Predictions of a model fitted to DFT for known or invented materials (not simulated directly).

ML-r2SCAN+rVV10 run on C16H30N2O4 (C2) finished: predicted Eg = 5.28 eV
ML-hybrid DFT (HSE06) run on barium monoxide (BaO) (No. 194), Sc replacing Ba (ScBa) (remark: further charges may be stable) finished: ε(1+/0) − Ev = 3.76 eV